Surrogate-model predictions for possibly hypothetical materials (not calculations).

We ran ML-r2SCAN+rVV10 on Fr3AlTe3 (P21) and found that its electron effective mass is 0.40 m_e.